Estimates, from a fitted model

# ML-estimated band gap E_g [eV]; ML-estimated Debye temperature [kelvin]; ML-estimated rigidity [GPa]; ML-estimated bulk modulus [GPa]
Rb₂AgBr₂I 3.35 123 6.8 16
Ga₆Te₁₀Al 1.20 196 16.4 32
RbCaN 1.47 245 16.5 40
Ge₀.₈₃Sn₀.₁₇O₂ 4.31 651 115 220
Au₃InS₆ 1.36 173 15.9 34
PFeSe 0.29 583 122 130
Cs₀.₃Rb₀.₇SnI₃ 1.49 115 7.1 13
CdSb₂S₄ 1.79 189 13.8 28
Al₀.₃₅Sb₁.₆₅Se₀.₁₅ 0.65 205 19.7 37
Li2NiI4 1.94 144 8.7 16
In₀.₉Ga₀.₁Sb 0.24 210 22.7 48
Al4GeC4 2.25 722 105 170
BaIn2SiS6 3.10 245 19.9 38
Tl₄HgCl₆ [P4nc, no. 104] 3.14 115 7.3 21
RbAl(SO₃)₂ 6.53 364 24.6 36
Nb₁₆Cu₃O₂₃ 0.74 477 92 200
Cs₃InP₂.₉₉Ba₀.₀₁S₉ 2.97 160 7.7 15
RhO₁.₈₄Te₀.₁₆ 1.27 417 72 210
KTbSe₂ 3.02 236 24.4 39
PbS₂ 1.08 206 24.9 56
Ca₀.₄₆Mn₀.₅₄O 3.61 532 67 130
Yb4Cr3O15 2.59 367 42.0 120
KFeAs2O7 2.45 381 31.1 53
Rb₁.₅₄Ti₇.₂₅Cu₀.₇₅O₁₆ 2.36 510 56 130